RbScS2O8 [Pnma] / ML-r2SCAN / energy separation between the two lowest conduction bands 0.00 eV
tetragonal Na2BaSiF8 [I-4m2] / ML-r2SCAN / energy separation between the two lowest conduction bands 1.95 eV
RbAgLaCl5 [C2/c] / ML-r2SCAN+rVV10 / energy separation between the two lowest conduction bands 0.04 eV
trigonal RbNaZn2Sb2 [P-3m1] / ML-r2SCAN+rVV10 / energy separation between the two lowest conduction bands 0.28 eV
monoclinic RaYBO4 [P2_1/m] / ML-r2SCAN / energy separation between the two lowest conduction bands 0.50 eV
orthorhombic RbVO(SeO4)2 [P2_12_12_1] / ML-r2SCAN / energy separation between the two lowest conduction bands 0.00 eV
monoclinic TlTbP2Se6 [P2_1] / ML-r2SCAN+rVV10 / energy separation between the two lowest conduction bands 0.24 eV
tetragonal CaCdAsF [P4/nmm] / ML-r2SCAN / energy separation between the two lowest conduction bands 0.42 eV
Yb(OH)2Cl [Pnma] / ML-r2SCAN+rVV10 / energy separation between the two lowest conduction bands 0.00 eV
tetragonal Cs3ClF2 [I4/mmm] / ML-r2SCAN+rVV10 / energy separation between the two lowest conduction bands 0.48 eV
rhombohedral SrSnIn2O6 [R3] / ML-r2SCAN / energy separation between the two lowest conduction bands 3.85 eV
monoclinic C14H16BrNO2 [P2_1] / ML-r2SCAN+rVV10 / energy separation between the two lowest conduction bands 0.01 eV
orthorhombic Cu2Bi2O5 [Pna2_1] / ML-r2SCAN+rVV10 / energy separation between the two lowest conduction bands 0.01 eV
C15H10Br2O [P-1] / ML-r2SCAN+rVV10 / energy separation between the two lowest conduction bands 0.07 eV
monoclinic NaLuGeS3 [P2_1/m] / ML-r2SCAN+rVV10 / energy separation between the two lowest conduction bands 0.64 eV
orthorhombic Bi3GaS6 [Cmc2_1] / ML-r2SCAN+rVV10 / energy separation between the two lowest conduction bands 0.05 eV
monoclinic Ca3GeF8 [Cm] / ML-r2SCAN / energy separation between the two lowest conduction bands 0.73 eV
La7ScAl8Se24 [Pm-3m] / ML-r2SCAN / energy separation between the two lowest conduction bands 0.00 eV
orthorhombic PbInBr2F [Cmcm] / ML-r2SCAN+rVV10 / energy separation between the two lowest conduction bands 0.47 eV
rhombohedral Ba10N5Br4Cl [R-3m] / ML-r2SCAN / energy separation between the two lowest conduction bands 0.06 eV
triclinic C30H35Cl3O4 [P1] / ML-r2SCAN+rVV10 / energy separation between the two lowest conduction bands 0.21 eV
K5OBr2F [P1] / ML-r2SCAN+rVV10 / energy separation between the two lowest conduction bands 1.77 eV
triclinic C24H10F10Ca [P-1] / ML-r2SCAN+rVV10 / energy separation between the two lowest conduction bands 0.13 eV
monoclinic HgInBrF2 [P2_1/m] / ML-r2SCAN+rVV10 / energy separation between the two lowest conduction bands 1.34 eV